formula & functional & remark & n-type Schottky barrier height [eV] \\
\hline
ML GaSe supported on Mo(100) & ML-r2SCAN+rVV10 with HSE06 band edges & this method failed a lab check & 1.61 \\
ML MoTe$_{2}$ supported on Au(100) & ML-r2SCAN+rVV10 with HSE06 band edges & this method failed a lab check & 0.65 \\
ML MoSe$_{2}$ supported on Ta$_{2}$Se & ML-r2SCAN+rVV10 with HSE06 band edges & this method failed a lab check & 0.29 \\
monolayer HfSe2 on TiC(100) & ML-r2SCAN+rVV10 with HSE06 band edges & this method failed a lab check & 0.24 \\